Output of a DFT surrogate (not first-principles results):

Within ML-DFT (r2SCAN), Ni4P2Pt5Rh14O [Immm] is found to have a C12 of 193 GPa. Within ML-DFT (r2SCAN), Ti2Pt3GaSn4 [P-4m2, no. 115] is found to have an Im(ε) at 633 nm of 25.9. Within ML-DFT (r2SCAN), TaCoAs2 [Pnma, no. 62] is found to have a highest plasma frequency ωp in any direction of 2.94 eV. Within ML-DFT (r2SCAN), a (10-10) slab of Ru2O2(BaN2) [P63/mmc, no. 194] is found to have a mean of the two principal surface stresses (tension positive) of 0.48 N/m. Within ML-DFT (r2SCAN), Zn3Tl2S6 [R3, no. 146] is found to have a hydrostatic bulk modulus of 49 GPa. Within ML-r2SCAN+rVV10, Sn3Ge2H2N2O6 [C2/c] is found to have a highest LO phonon frequency at Γ of 3244 1/cm. Within ML-hybrid DFT (HSE06), Y2Mg3N4 [P63/mmc, no. 194] is found to have an estimated E_gap with SO coupling of 2.40 eV. Within ML-DFT (r2SCAN), Cu2MnAg [P4/mmm, no. 123] is found to have a worst-axis resistivity scaling figure of merit ρ0 × λ of 13.9 ×10⁻¹⁶ Ω m². Within ML-DFT (r2SCAN), LaIrCuGa [Pccm, no. 49] is found to have a C11 of 147 GPa. Ba2Mg3NiF12 [Pc] was studied in ML-hybrid DFT (HSE06), where its estimated E_gap with SO coupling equals 6.71 eV. Within ML-DFT (r2SCAN), Dy16Si7GeSe8 [R-3m] is found to have an interband ε2 at 0.75 eV of 10.8. Mo9Se11 [P63/m] was studied in ML-DFT (r2SCAN), where its C12 equals 21 GPa.